Surrogate-model predictions

We ran ML-predicted r²SCAN+rVV10 on the D022 NbGa<sub>3</sub>(101)/hexagonal La<sub>10</sub>Si<sub>8</sub>O<sub>3</sub>(10-10) interface and found that its ideal work of separation is 2.4 J m⁻².

When the B2 HoRh(110)/cubic RuAl(110) interface is calculated with ML-predicted r²SCAN+rVV10, the ideal work of separation is 3.6 J m⁻².